Estimates, from a fitted model

For each compound: ML-estimated highest phonon frequency [wavenumbers]; ML-estimated Debye temperature θ_D [K]; ML-estimated heat of formation [eV/at.]; ML-estimated melting point [kelvins]
N2PbSr: 580 297 -0.23 1314
F10NSbSe2: 1100 176 -1.7 390
cesium lithium chromate: 960 249 -2.1 1005
CaFeKO3: 660 409 -2.3 1551
Ga2O11Si4: 1100 458 -2.9 1370
Co2F10H2OV2: 1400 378 -2.5 954
CsKN2Pd: 980 190 -0.24 892
Cs2Cu(MoO4)2: 970 225 -2.0 1166